Estimates, from a fitted model

Each compound, then its ML-estimated band gap [electron volts]
K8SrC4O7: 4.11
Tl0.9Sn0.12In0.88O2: 2.93
Tl2ZnBr4: 3.62
I-42d CuGa0.96In0.04Se2: 1.63
Cmcm Rb2Zn5P4: 1.48
Cs2NbAgTe4: 1.44
Cmcm Ag0.1Cu0.9RbS3Zr: 1.43
Zn2.4Sr0.6N2: 1.49
Ag0.65Dy0.1125Ho0.3375I2: 2.78
K3In3Ge7O20: 4.29
AlAg2SbTe4: 0.80
Rb3Ho3Ge7Se20: 1.97
Zr0.92Hf0.08O2: 5.26
Ba1.9Ca0.1NiWO6: 3.20
Ba2.8Ca0.2Bi2TeO9: 2.37
FeSe0.94S0.06: 0.79